Estimates, from a fitted model

# ML-estimated band gap [electron volts]; ML-estimated dielectric constant
Nd2Li2Hf3O10: 5.3 25
Ca<sub>5</sub>Ti<sub>2</sub>N<sub>5.52</sub>O<sub>0.48</sub>: 2.4 18
Hg<sub>0.4</sub>Ag<sub>0.6</sub>F: 2.5 12
SrDyTlSe<sub>3</sub>: 2.0 18
Al<sub>2</sub>Ge<sub>2</sub>Te<sub>5</sub>: 1.1 21
GdTlCo<sub>2</sub>Te<sub>2</sub>Se<sub>2</sub>: 0.59 20
In<sub>0.97</sub>Ga<sub>0.03</sub>As: 0.43 15
ZrO<sub>0.04</sub>S<sub>1.96</sub>: 1.8 29